glassy GeTeSe (atomic ratio Ge:Te:Se = 22:54:24) | ML-r2SCAN+rVV10 (remark: a learned potential made the glass) | Young's modulus E 17.8 GPa